Output of a DFT surrogate for materials that may not exist.

Crystal  Space group  Method  Remark  Result
SnO2-In2O3-Ga2O3-ZnO glass (17.4 mol% In2O3, 8.7 mol% ZnO and 6.8 mol% Ga2O3, balance SnO2)  -  ML-r²SCAN+rVV10  a learned potential made the glass  ρ 6.5 g cm⁻³
BaSi electrode on a-SiO2  -  ML-r2SCAN  a learned potential made the glass; this method failed a lab check  effective work function of the metal on the dielectric 2.8 eV
Ga0.125Al0.875P/AlAs interface on AlP0.5625Sb0.4375(001)  -  ML-HSE06 + SOC  this method failed a lab check  CBO (AlAs relative to Al0.875Ga0.125P) 0.4 eV
LiInPdSe4  I-4, tetragonal  ML-r²SCAN+rVV10  -  estimated band-gap energy 0.3 eV